1. Cmm2 V2MoO8(010) on P-4m2 HgCdTe2(100) [zincblende (110)], fit 4: ML-r2SCAN+rVV10 (remark: this method failed a lab check) work of interfacial separation 0.50 J/m^2
2. CuSe2 (101)/ZnGeAs2 (100) junction: ML-r2SCAN+rVV10 (remark: this method failed a lab check) work of interfacial separation 0.91 J/m^2